Estimated by a model fitted to DFT

| Crystal | Theory | Remark | Separation work [J/m2] |
|---|---|---|---|
| TlBiS₂(0001) [R3̄m]/Y₂Ge₂O₇(100) [P4₃2₁2] stack | ML-predicted r2SCAN+rVV10 | - | 0.5 |
| P-6m2 MoC(10-10) on P42/mnm ZnF2(100) | ML-predicted r2SCAN+rVV10 | this method failed a lab check: work of separation | 0.52 |
| ZrSi₂(010) [Cmcm]/TiH₂(101) [I4/mmm] stack | ML-predicted r2SCAN+rVV10 | - | 2.58 |
| Fm-3m NbC(100) on I41/amd Mo2N(001) | ML-predicted r2SCAN+rVV10 | - | 2.63 |
| NdSe(100) [Fm3̄m]/AuSn(101̄1) [P6₃/mmc] stack | ML-predicted r2SCAN+rVV10 | - | 1.5 |
| NiSb₂(101) [Pnnm]/RuAl(100) [Pm3̄m] stack | ML-predicted r2SCAN+rVV10 | - | 3.6 |
| Nb₅B₆(010) [Cmmm]/W(110) [Im3̄m] stack | ML-predicted r2SCAN+rVV10 | - | 5.07 |
| Fm-3m Th(100) on Fm-3m BaO(100) | ML-predicted r2SCAN+rVV10 | this method failed a lab check: work of separation | 0.99 |